an ML model of a learned potential predicts that amorphous La58Sb42 oxynitride with 12% N has a mass density of 5.55 g cm⁻³.

ML-r2SCAN meta-GGA gives crystalline Zr3WN4 on amorphous ZrO2 (remark: a learned potential made the glass; this method failed a lab check) an effective gate work function φ_m,eff of 3.53 eV.

ML-r2SCAN+rVV10 gives PrMg2Pd2Cl10F in P21, no. 4 (remark: without LO-TO splitting) a highest phonon wavenumber at q = 0 (without LO–TO splitting) of 448 cm-1.

ML-HSE06+D3 predicts that LuYZn2O4Cl2 in R3m, no. 160 has a formation energy of -2.64 eV per atom.

ML-HSE06 hybrid DFT predicts that Cl_O in Cs2Sr2PuO6 in C2/m, no. 12 (remark: further charges may be stable) has a (0/+) CTL above the VBM of 1.52 eV.

ML-r2SCAN+rVV10 gives C10H10LiNO3 in C2, no. 5 a m_e* of 5.7 m₀.

ML-RPBE predicts that Y2Cu5Bi (0001) in R-3m, no. 166 has an E_ads(S) from RPBE of -2.33 eV.

ML-r2SCAN+rVV10 predicts that Cs2Si2Hg2Ge3Te5Au2 (001) in P1, no. 1 has a γ_surf of 0.30 J/m².

ML-DFT (PBEsol) predicts that Cu4CaZnGe2O8 in P2/m, no. 10 has a modulus of rigidity of 49 GPa.

ML-r2SCAN+rVV10 gives NiAs-type RhTe(10-11) on orthorhombic TcP3(100) (remark: this method failed a lab check) an ideal work of separation (W_sep) of 1.73 J/m².

ML-r2SCAN and HSE06 gives Ac2CrCuC7N8 in P-1, no. 2 a clamped-ion dielectric permittivity ε(∞) of 3.67.

ML-HSE06 hybrid DFT gives Y2Te5Se5 in P-31m an estimated E_gap of 0.53 eV.

ML-r2SCAN meta-GGA predicts that eta-Fe2C (remark: without LO-TO splitting) has a highest phonon wavenumber at q = 0 (without LO–TO splitting) of 691 cm-1.

ML-r2SCAN+rVV10 gives the (010) surface of Nd8P4S3 in C2/m a γ_surf of 0.89 J/m².

ML-r2SCAN meta-GGA predicts that Sc11ThC12 in P4/mmm, no. 123 has a modulus of rigidity of 96 GPa.

ML-r2SCAN+rVV10 gives (H3O)PbBr3 in P21/c, no. 14 (remark: without LO-TO splitting) a highest phonon wavenumber at q = 0 (without LO–TO splitting) of 3477 cm-1.